ML estimates (not first-principles results):

Calculations on monoclinic Al10CrGa5Sb12As4 (P2_1/c) with ML-HSEsol yield an estimated E_gap of 0.71 eV.
Calculations on Zn3Si3B2N8 (Pc) with ML-HSE yield an estimated E_gap of 5.33 eV.
Calculations on monoclinic Ge4(CO3)Cl6·H2O (P2_1/m) with ML-HSE yield an estimated E_gap of 4.62 eV.
Calculations on Cd4AlPTe4 (I-4) with ML-HSE yield an estimated E_gap of 1.80 eV.
Calculations on Cd4Mn6O19 (R3) with ML-HSE yield an estimated E_gap of 0.88 eV.
Calculations on K3Rb3H4Br2 (P-3m1) with ML-HSE yield an estimated E_gap of 4.30 eV.
With ML-DD-r2SCANH with spin-orbit coupling, we obtain for monoclinic SrCaTbBiO6 (P2_1) (remark: 4f levels left out) an estimated E_gap of 4.84 eV.
With ML-G0W0 with spin-orbit coupling, we obtain for orthorhombic Mg2Ti3O8 (Pmn2_1) an estimated E_gap of 4.91 eV.
Calculations on monoclinic SrInAuSe3 (P2_1/c) with ML-DD-r2SCANH with spin-orbit coupling yield an estimated E_gap of 2.02 eV.
Calculations on monoclinic CsNa2Ga2(BO3)3 (P2/c) with ML-HSE yield an estimated E_gap of 5.67 eV.
With ML-HSE, we obtain for hexagonal KRbSc2Te2S2 (P6_3mc) an estimated E_gap of 1.55 eV.
Calculations on NiAl2O4 (Cm) with ML-HSE yield an estimated E_gap of 4.45 eV.
Calculations on monoclinic Li2Ni5O10 (C2/m) with ML-HSE yield an estimated E_gap of 2.06 eV.
With ML-HSE, we obtain for In2Cl9 (P21/c) an estimated E_gap of 3.23 eV.
Calculations on tetragonal Y2IrGe2 (P4/mbm) with ML-HSE yield an estimated E_gap of 0.00 eV.
With ML-GW (G0W0 from HSE06), we obtain for orthorhombic Y4ScNbGeO12 (Pna2_1) an estimated E_gap of 6.11 eV.
Calculations on tetragonal GePt2O6 (P4_2/mnm) with ML-HSE yield an estimated E_gap of 2.13 eV.
With ML-HSE, we obtain for BaV(PO4)2 (C2/m) an estimated E_gap of 3.02 eV.
With ML-HSE, we obtain for orthorhombic Fe2Cr2O5 (Ima2) an estimated E_gap of 2.16 eV.
With ML-HSE, we obtain for monoclinic Ba7CdTe9S3 (Cc) an estimated E_gap of 1.35 eV.
Calculations on MgNi3O4 (I4/mmm) with ML-HSE yield an estimated E_gap of 4.52 eV.
Calculations on ScVAg3Sb3Te10 (Pm) with ML-HSE yield an estimated E_gap of 0.00 eV.
With an ML model of an optimally tuned hybrid with spin-orbit coupling, we obtain for tetragonal digallium pentatelluride (I4/m) an estimated E_gap of 1.42 eV.
With ML-HSE, we obtain for rhombohedral Al2As3AuSe3 (R32) an estimated E_gap of 1.33 eV.
Calculations on orthorhombic La6GeS4 (Cmcm) with ML-HSE06 with spin-orbit coupling yield an estimated E_gap of 0.00 eV.
Calculations on monoclinic Cd5(OH)O4Cl (Pm) with ML-HSE06+D3 yield an estimated E_gap of 1.78 eV.
Calculations on monoclinic C8H12N6NiO6 (P2_1/c) with ML-HSE yield an estimated E_gap of 4.36 eV.
With ML-HSE, we obtain for CuSO3 (P21/m) an estimated E_gap of 3.20 eV.
Calculations on monoclinic CsAlF4·2H2O (C2/c) with ML-HSE yield an estimated E_gap of 8.67 eV.
Calculations on monoclinic Ba7O5(O2)2 (C2) with ML-HSE yield an estimated E_gap of 3.60 eV.
With ML-HSE, we obtain for tetragonal Sn4MoWSe8S4 (I-4) an estimated E_gap of 0.53 eV.
With ML-DD-r2SCANH with spin-orbit coupling, we obtain for Li2MgSb2Nb2O8 (P2/m) an estimated E_gap of 1.38 eV.